# A fitted model's guesses for possibly hypothetical materials (not first-principles results)

TaN(100) [Fm-3m] on a CdS(110) [F-43m] substrate | ML-r²SCAN+rVV10 (remark: this method failed a lab check) | interfacial work of separation: 1.12 J m⁻²
HfZrO<sub>4</sub>(001) [P2<sub>1</sub>] [ferroelectric hafnia (100)] on a HfSe<sub>2</sub>(0001) [P-3m1] substrate | ML-r²SCAN+rVV10 (remark: this method failed a lab check) | interfacial work of separation: 0.34 J m⁻²
TbZn(111) [Pm-3m] on a SrV<sub>2</sub>O<sub>6</sub>(001) [Pnma] substrate | ML-r²SCAN+rVV10 (remark: this method failed a lab check) | interfacial work of separation: 2.78 J m⁻²
Au(111) [Fm-3m] on a PrSF(001) [P4/nmm] substrate | ML-r²SCAN+rVV10 (remark: this method failed a lab check) | interfacial work of separation: 0.86 J m⁻²
P-3m1 SiTe2(0001) on Pn-3m Cu2O(110) | ML-r²SCAN+rVV10 (remark: this method failed a lab check) | interfacial work of separation: 0.93 J m⁻²
Pm-3m SrMg(110) on R-3m KLuS2(0001) | ML-r²SCAN+rVV10 (remark: this method failed a lab check) | interfacial work of separation: 0.21 J m⁻²
LaMg(100) [Pm-3m] on a Pt<sub>5</sub>Se<sub>4</sub>(001) [P2<sub>1</sub>/c] substrate | ML-r²SCAN+rVV10 (remark: this method failed a lab check) | interfacial work of separation: 3.00 J m⁻²
Si<sub>3</sub>Ge(210) [P-4m2] [diamond structure (310)] on a HfN(100) [Fm-3m] substrate | ML-r²SCAN+rVV10 (remark: this method failed a lab check) | interfacial work of separation: 2.15 J m⁻²